Estimates from a network trained on simulations for known or invented materials (not first-principles results).

We ran ML-r2SCAN with HSE06's shift on glassy Si-W-Al-O (cation ratio Si:W:Al = 62:22:16) (remark: a learned potential made the glass; this method failed a lab check) and found that its predicted E_g (Tauc) is 4.6 eV.
When amorphous Al17Se83 is calculated with ML-r2SCAN with HSE06's shift (remark: a learned potential made the glass; this method failed a lab check), the predicted E_g (Tauc) is 1.4 eV.
We ran ML-r2SCAN with HSE06's shift on amorphous As17Ge25Se58 (remark: a learned potential made the glass; this method failed a lab check) and found that its predicted E_g (Tauc) is 1.5 eV.
When amorphous Y54Nb46 oxide is calculated with ML-r2SCAN with HSE06's shift (remark: a learned potential made the glass; this method failed a lab check), the predicted E_g (Tauc) is 4.5 eV.